Machine-learning estimates, not calculations

rhombohedral LaAlO3 (space group R-3c), complex of Sc on the La site and a Sn_La substitution / ML-estimated HSE06 / neutral binding energy 0.07 eV
wurtzite AlN (space group P63mc), complex of Cl at a site normally held by N and the Hf_Al substitutional defect at nearest-neighbour separation / ML-predicted HSE06 / fixed-charge binding energy (q = +3) -1.23 eV